## Li4Na4Al8Te15Se (P1), (012) surface
ML-r2SCAN results
surface energy: 0.4 J m⁻²

## orthorhombic ordered CdTe0.75S0.25 (Pmm2), at 300 K
ML-r2SCAN+rVV10 results
isotopically pure lattice thermal conductivity: 3 W m-1 K-1

## cubic LaRu2(111)/rhombohedral Al6Ge5(10-11)
ML-r2SCAN+rVV10 with HSE06 band edges results
remark: this method failed a lab check
Schottky barrier Φ_n: 0.6 eV

## interface of Zn0.875Mg0.125S with Hg0.375Cd0.625S0.0625Se0.9375, (110) orientation, at the in-plane lattice constant of AlP
ML-HSE06 + SOC results
remark: this method failed a lab check
CBO (Hg0.375Cd0.625S0.0625Se0.9375 − Zn0.875Mg0.125S): -1.5 eV

## tetragonal Ba24AlV7O40 (I-4m2)
ML-r2SCAN+U results
remark: without LO-TO splitting
ω_max(Γ): 802 1/cm

## monoclinic LaCuZnSe3 (P21/m)
ML-r2SCAN results
remark: without LO-TO splitting
ω_max(Γ): 213 1/cm

## interface of GaAs0.9375Sb0.0625 with Zn0.875Mg0.125Se, (001) orientation, at the in-plane lattice constant of GaAs
ML-HSE06 + SOC results
remark: this method failed a lab check
CBO (Zn0.875Mg0.125Se − GaAs0.9375Sb0.0625): 0.2 eV

## tetragonal Hf3Si2(110)/orthorhombic Si2N2O(010)
ML-r2SCAN+rVV10 with HSE06 band edges results
remark: this method failed a lab check
Schottky barrier Φ_n: 3.5 eV

## tetragonal CuCa2TlO4 (I-42m), copper vacancy defect (Vac_Cu)
ML-r2SCAN with HSE06 band edges results
remark: further charges may be stable
acceptor level (0/-) above E_v: 0.4 eV

## Sn(100) on top of rutile-structured GeO2(110)
ML-r2SCAN+rVV10 results
remark: this method failed a lab check
ideal work of separation (W_sep): 1.0 J m⁻²

## Hf2O3S (P4/nmm), (001) surface
ML-r2SCAN results
VBM depth below vacuum: 7.2 eV

## tetragonal La5B6Ir4Pd2N5 (P4mm)
ML-r2SCAN results
predicted E_gap: 0.0 eV

## orthorhombic AuSn4(001) deposited on InAlP2(100) (P-4m2) [zincblende (110)]
ML-r2SCAN+rVV10 results
remark: this method failed a lab check
separation work: 0.9 J m⁻²

## LiBa2AlSn2 (Ibam)
ML-PBEsol results
shear modulus μ: 20 GPa

## Au on a BAs(001) substrate
ML-r2SCAN results
interface energy per unit area: 0.6 J m⁻²

## amorphous Ta0.7In0.3O2.2/AlGaAs2
ML-r2SCAN with hybrid band edges results
remark: a learned potential made the glass; this method failed a lab check
conduction-edge offset (Ta0.7In0.3O2.2 relative to AlGaAs2): 0.3 eV

## hexagonal BeO(0001)A/hexagonal MoTe2(0001) interface
ML-r2SCAN+rVV10 with HSE06 band edges results
VBO (BeO − MoTe2): -2.6 eV

## interface of Si with Si0.71875Ge0.28125, (001) orientation, at the in-plane lattice constant of Si0.25Ge0.75
ML-HSE06 + SOC results
remark: this method failed a lab check
VBO (Si − Si0.71875Ge0.28125): -0.1 eV

## interface of GaAs with In0.375Ga0.625As0.125P0.875, (001) orientation, at the in-plane lattice constant of In0.25Ga0.75As
ML-HSE06 + SOC results
remark: this method failed a lab check
VBO (GaAs − In0.375Ga0.625As0.125P0.875): 0.3 eV

## trigonal MgBeZn2Te4 (P3c1)
ML-r2SCAN and r2SCAN+rVV10 results
high-frequency dielectric constant: 6.8

## Hf3O3N2 (C2/c), (111) surface
ML-r2SCAN results
surface energy: 1.3 J m⁻²

## trigonal Ba2CuCaO2Se2 (P3m1), Vac_Cu migration, path: the easiest
ML-r2SCAN on a learned potential's paths results
migration energy ΔE_m: 0.9 eV

## rhombohedral NaCO2 (R-3m)
ML-r2SCAN results
shear modulus μ: 20 GPa

## tetragonal LaNiZn3Ge (I4mm)
ML-r2SCAN results
bulk modulus K: 93 GPa

## interface of Zn0.5Cd0.5Se with Al0.375Ga0.625As0.5Sb0.5, (001) orientation, at the in-plane lattice constant of In0.375Al0.625As
ML-HSE06 + SOC results
remark: this method failed a lab check
CBO (Al0.375Ga0.625As0.5Sb0.5 − Zn0.5Cd0.5Se): 0.7 eV

## MgTeS3 (R3c)
ML-r2SCAN results
hole effective mass: 0.8 m₀

## tetragonal RbCu4S3(001) surface (P4/mmm)
ML-r2SCAN results
E_vac − E_F: 1.4 eV

## LaSbS3 (P21/m), Sb on S's site
ML-HSE06 results
remark: further charges may be stable
acceptor level (0/-) above E_v: 0.5 eV

## amorphous Lu2O3–Al2O3 (56 mol% Lu2O3, 44 mol% Al2O3)
ML-r2SCAN+rVV10 results
remark: a learned potential made the glass
Young's modulus: 126 GPa

## interface of In0.6875Ga0.3125As0.5625P0.4375 with In0.875Ga0.125As, (001) orientation, at the in-plane lattice constant of InP
ML-HSE06 + SOC results
remark: this method failed a lab check
VBO (In0.6875Ga0.3125As0.5625P0.4375 − In0.875Ga0.125As): -0.3 eV

## tetragonal BiSc2O2(112) surface (I4/mmm)
ML-r2SCAN results
E_vac − E_F: 3.7 eV

## V (P63/mmc), dilute Hf solute
ML-r2SCAN results
solution energy relative to the elemental solute: 0.7 eV